# Learned estimates of DFT results (not first-principles results)

[ML-r2SCAN with HSE06's shift] Ge–Si–Se glass (17 at.% Ge, 23 at.% Si and 60 at.% Se) (remark: a learned potential made the glass; this method failed a lab check): estimated Tauc gap = 1.8 eV
[ML-DD-r2SCANH with spin-orbit coupling] monoclinic Ba2Pb3O8 (C2/m, No. 12): estimated band gap = 3.2 eV
[ML-r2SCAN+rVV10] rhombohedral YH2Cl (R-3m, No. 166): hole mass = 0.30 m_e
[ML-r²SCAN] cubic CsAuPb2Cl6 (Pa-3, No. 205): bulk modulus = 22 GPa
[an ML model of a dielectric-dependent hybrid with spin–orbit coupling] β-(AlxGa1−x)2O3 (x = 0.375)/β-(AlxGa1−x)2O3 (x = 0.75) heterojunction, coherently strained to (010)-oriented β-Al0.25In0.25Ga1.5O3 (remark: this method failed a lab check): hole barrier from the first layer into the second = 0.2 eV
[ML-r2SCAN+rVV10] monoclinic Ag3GaSe4 (C2/m, No. 12), neutral missing selenium atom (VSe), in the selenium-rich limit: formation energy = 0.7 eV
[ML-r²SCAN] (111)-oriented tetragonal YIr2Ga2 surface (P4/nmm, No. 129): surface energy = 1.6 J/m2
[ML-r2SCAN with HSE06 band edges] monoclinic AgZnPO4 (P2_1/c, No. 14), nitrogen dopant on an oxygen site (NO), at the defect's most favorable μ limit (remark: further charges may be stable): formation energy with Fermi level in mid gap = 4.1 eV
[ML-HSE06] orthorhombic SiSeTe (I2_12_12_1, No. 24): estimated band gap = 2.0 eV
[ML-r²SCAN] Mo6AgC (P4/nmm), (001) surface: work function = 4.1 eV
[ML-r2SCAN+rVV10] monoclinic LaAlSe3 (C2/m, No. 12): formation energy = -1.6 eV/atom
[ML-r2SCAN+rVV10] C13H16Fe4OTe (P-1): hole mass = 22 m_e
[ML-r2SCAN+U] monoclinic Ra4Ag2O7 (P2_1/c, No. 14): mean electron effective mass = 3 m_e
[ML-r²SCAN] (110)-oriented orthorhombic Y2Ga3Sn surface (Pmm2, No. 25): surface energy = 0.9 J/m2
[ML-r2SCAN+U] Sr2U2TiGaO10 (Cc): bulk modulus = 126 GPa
[ML-r2SCAN with HSE06 band edges] tetragonal BeZnP4 (P4_1, No. 76), antisite zinc on the beryllium sublattice (ZnBe) (remark: further charges may be stable): transition level above valence band (+1/0) = 0.0 eV
[ML-r²SCAN] a-SiO2/(Nd,Ba)O_x/a-HfO2 (Nd:Ba = 75:25 in the interlayer) (remark: a learned potential made the glass; this method failed a lab check; the HfO2 is largely crystalline): threshold shift = -0.85 V
[ML-r²SCAN] rhombohedral Na4InIr3S8 (R-3m, No. 166): shear modulus = 41 GPa
[ML-HSE06 with spin–orbit coupling] InAs1−xPx (x = 0.3125)/In0.4375Ga0.5625As0.75P0.25 heterojunction, coherently strained to (001)-oriented In0.9375Ga0.0625P (remark: this method failed a lab check): hole barrier from the first layer into the second = 0.1 eV
[ML-r²SCAN] tetragonal RbAs4F13 (I-4, No. 82): electronic permittivity = 2.3
[ML-r²SCAN] tetragonal MnCo3Cu2Pt (I4/mmm, No. 139): plasma frequency = 5.2 eV
[ML-r²SCAN] (10-1)-oriented monoclinic LiAuF4 surface (C2/c, No. 15): surface energy = 0.3 J/m2
[ML-r2SCAN+rVV10 with HSE06 band edges] RuAs2 (010)/InP (110) junction: valence offset (film less substrate) = -0.1 eV
[ML-r2SCAN+U] orthorhombic MnPaSi2O8 (Immm, No. 71): estimated band gap = 1.5 eV